Ni(111)/ZnF$_2$(110) was studied in ML-r²SCAN+rVV10 with HSE06 band edges, where its Schottky barrier height for electrons equals 1.69 eV.
Within ML-r²SCAN+rVV10 with HSE06 band edges, Mo(110) on Li2O(110) (antifluorite structure) is found to have a Schottky barrier height for electrons of 2.91 eV.
Within ML-r²SCAN+rVV10 with HSE06 band edges, TiAl(101)/Na$_2$O(111) is found to have a Schottky barrier height for electrons of 2.38 eV.
Within ML-r²SCAN+rVV10 with HSE06 band edges, Ta(110) on Ti-ended PbTiO3(100) (tetragonal perovskite structure) is found to have a Schottky barrier height for electrons of 0.29 eV.
Bi(0001)/CaF$_2$(110) was studied in ML-r²SCAN+rVV10 with HSE06 band edges, where its Schottky barrier height for electrons equals 4.99 eV.
Ta(110)/rutile-type GeO$_2$(110) was studied in ML-r²SCAN+rVV10 with HSE06 band edges, where its Schottky barrier height for electrons equals 0.49 eV.
Ta(110)/Y$_2$SiO$_5$(−111) was studied in ML-r²SCAN+rVV10 with HSE06 band edges, where its Schottky barrier height for electrons equals 2.30 eV.
Within ML-r²SCAN+rVV10 with HSE06 band edges, Mo(110)/LiYF$_4$(112) is found to have a Schottky barrier height for electrons of 3.74 eV.
Within ML-r²SCAN+rVV10 with HSE06 band edges, Cd(0001)/Hf-terminated SrHfO$_3$(010) is found to have a Schottky barrier height for electrons of 2.32 eV.
Pb(111)/YAlO$_3$(100) was studied in ML-r²SCAN+rVV10 with HSE06 band edges, where its Schottky barrier height for electrons equals 3.14 eV.
Cr(110)/ZnF$_2$(110) was studied in ML-r²SCAN+rVV10 with HSE06 band edges, where its Schottky barrier height for electrons equals 1.46 eV.
Pb(001) on NaTaO3(001) (orthorhombic perovskite structure) was studied in ML-r²SCAN+rVV10 with HSE06 band edges, where its Schottky barrier height for electrons equals 0.14 eV.
In(101)/corundum-type Ga$_2$O$_3$(01−12) was studied in ML-r²SCAN+rVV10 with HSE06 band edges, where its Schottky barrier height for electrons equals 0.91 eV.
W(110) on La2O3(0001) (A-type sesquioxide structure) was studied in ML-r²SCAN+rVV10 with HSE06 band edges, where its Schottky barrier height for electrons equals 1.45 eV.
CuPd(110) on HfO2(111) (baddeleyite structure) was studied in ML-r²SCAN+rVV10 with HSE06 band edges, where its Schottky barrier height for electrons equals 2.16 eV.
Within ML-r²SCAN+rVV10 with HSE06 band edges, Al(001)/YF$_3$(001) is found to have a Schottky barrier height for electrons of 3.52 eV.